Learned estimates of DFT results for materials that may not exist (not calculations)

Compound	Space group	System	Method	Remark	Result
NiPt2Ga3	Cmmm	-	ML-r²SCAN	-	shear modulus 42.6 GPa
a-HfO2/AlAu interface	-	-	ML-r²SCAN	a learned potential made the glass; this method failed a lab check	effective work function 3.66 eV
Cs2Rb2VCo6RhF24	I4/mmm	-	ML-HSE	-	estimated band gap 2.43 eV
Hf3TaN2	Cmcm	-	ML-r²SCAN	-	bulk modulus 225 GPa
a-Y0.9Ta0.1O1.6/silicon interface	-	-	ML-r2SCAN with hybrid band edges	a learned potential made the glass; this method failed a lab check	electron barrier 1.64 eV
La3NbC4	C2/m	neutral V(C) defect, C-rich	ML-GGA-PBEsol	-	defect formation energy 0.95 eV
Sr5P8	C2/m	(001) face, from the bulk band edges	ML-r²SCAN	-	ionization energy 3.28 eV
Ru2Ge3	Pbcn	Ge_Ru + Ru_Ge antisite pair, charge: 0	ML-r²SCAN	-	energy to exchange two nearby atoms 4.56 eV
TiSnWO7	Cm	(110) face	ML-r2SCAN+rVV10	-	surface energy 1.06 J/m2
tantalum(110) deposited on 4H-structured silicon carbide (11−20)	-	-	ML-r2SCAN+rVV10	this method failed a lab check	work of separation 4.15 J/m²
Zr0.61Ta0.27Nb0.12O2.195 glass	-	-	ML-r2SCAN+rVV10	a learned potential made the glass	density 6.14 g/cm³
MnAl2VCdCoPd2	Pmm2	-	ML-r²SCAN	-	plasma frequency 3.04 eV
GaAs	P63mc	Sn on Ga's site, in the growth that favours it most	ML-r2SCAN with HSE06 band edges	further charges may be stable	formation energy with Fermi level in mid gap 0.38 eV
SrMnIrO6	P-31c	-	ML-r²SCAN	-	bulk modulus 112 GPa
two-layer PdBiSe	-	-	ML-r2SCAN+rVV10	this method failed a lab check	work of separation 0.520 J/m²
amorphous Ga46Zn43Ge11 oxide	-	-	ML-r2SCAN+rVV10	a learned potential made the glass	Young's modulus 96 GPa